Surrogate-model predictions

MgGeP2(110)/AgScO2(01-12) stack by ML-r²SCAN+rVV10 => work of separation (WoS) 0.79 J/m²
Fdd2 Y3Ge5(010) on P63/mmc Zr3Al3C5(0001) by ML-r²SCAN+rVV10 => work of separation (WoS) 2.02 J/m²
C2/m Hf2Te(001) on Cmcm BaPd(111) by ML-r²SCAN+rVV10 => work of separation (WoS) 1.13 J/m²
Nb3Ge(100)/Sr2TiO4(001) stack by ML-r²SCAN+rVV10 (remark: this method failed a lab check: work of separation) => work of separation (WoS) 1.45 J/m²
Pm-3n Nb3Au(100) on P21 HfZrO4(001) [ferroelectric hafnia (100)] by ML-r²SCAN+rVV10 (remark: this method failed a lab check: work of separation) => work of separation (WoS) 2.7 J/m²
Pt(110)/Nb3Sn(110) stack by ML-r²SCAN+rVV10 => work of separation (WoS) 6.23 J/m²
Cu2ZnSiS4(010)/BaSiF6(11-20) stack by ML-r²SCAN+rVV10 => work of separation (WoS) 0.26 J/m²
hexagonal CdSe(10-10)/SrCaSi(001) stack by ML-r²SCAN+rVV10 => work of separation (WoS) 1.23 J/m²
XeIF7(001)/TiO2(112) (I4_1/amd) stack by ML-r²SCAN+rVV10 => work of separation (WoS) 0.23 J/m²
Pnma Ca2Ge(011) on I4/mmm Ba2HfS4(001) by ML-r²SCAN+rVV10 => work of separation (WoS) 0.85 J/m²
W5Si3(110)/CaMoO4(112) stack by ML-r²SCAN+rVV10 (remark: this method failed a lab check: work of separation) => work of separation (WoS) 1.3 J/m²
Pd(111)/AlN(10-10) stack by ML-r²SCAN+rVV10 (remark: this method failed a lab check: work of separation) => work of separation (WoS) 2.58 J/m²
LaPb3(110)/Nb3Ge(110) stack by ML-r²SCAN+rVV10 => work of separation (WoS) 2.89 J/m²
PrHg(111)/Al(111) stack by ML-r²SCAN+rVV10 => work of separation (WoS) 1.91 J/m²
Ta2AlC(0001)/CuInS2(103) stack by ML-r²SCAN+rVV10 (remark: this method failed a lab check: work of separation) => work of separation (WoS) 3.22 J/m²
P-3m1 Ta2C(10-10) on I4/mmm Pt2Si(101) by ML-r²SCAN+rVV10 => work of separation (WoS) 4.47 J/m²